Ir5GaSi2 (Immm) by ML-r2SCAN meta-GGA → Debye temperature 352 K
monoclinic SnPdGe (C2/m, #12) by ML-r2SCAN meta-GGA → Debye temperature 226 K
ZrTa2 (Fd-3m) by ML-r2SCAN meta-GGA → Debye temperature 184 K
cubic PdZn2S4 (Fd-3m, #227) by ML-r2SCAN meta-GGA → Debye temperature 280 K
tetragonal Pd4Nb (I4/m, #87) by ML-r2SCAN meta-GGA → Debye temperature 338 K
orthorhombic Ga2RhFe5 (Pbam, #55) by ML-r2SCAN meta-GGA → Debye temperature 393 K
tetragonal SnNi5As (P4/mmm, #123) by ML-r2SCAN meta-GGA → Debye temperature 361 K
monoclinic Bi3Ga3La8 (C2, #5) by ML-r2SCAN+rVV10 → Debye temperature 193 K
monoclinic Bi4SiSbSe2 (P2/m, #10) by ML-r2SCAN+rVV10 → Debye temperature 148 K
monoclinic Cd3Cr3P6S16O8 (C2/c, #15) by ML-r2SCAN+U → Debye temperature 252 K
hexagonal RuScB2 (P63mc, #186) by ML-r2SCAN meta-GGA → Debye temperature 663 K
trigonal Au3Sc2Li (P-3m1, #164) by ML-r2SCAN meta-GGA → Debye temperature 216 K